Estimates, from a fitted model

# ML-estimated elastic constant c44 [gigapascals]; ML-estimated atomic volume Ω [Å³]; ML-estimated bulk modulus [GPa]
Ag3Sb2F9, 10 15.31 31.3
MnSi2, 120 12.21 152
NaZr2Al2Tl3O12, 63 12.12 154
Ta0.1Nb0.9N, 150 10.53 313
SnC (No. 186), 90 15.84 136
CsSbCl6, 5.4 30.5 8.9
SiB2Pd5, 70 12.38 188
Be3As2, 57 14.31 83
Dy1.92Tb0.08Ti2O7, 100 11.80 202
NdO4, 28 13.50 83
Sc4NiGe, 39 19.75 81
Cs0.15K0.85Cl, 5.8 32.7 17.7
SmSi0.95Nb0.05O3, 61 12.90 137
TlAu, 21 22.9 61
V0.9Cr0.1, 35 13.61 168
SeTe2, 27 30.6 20.1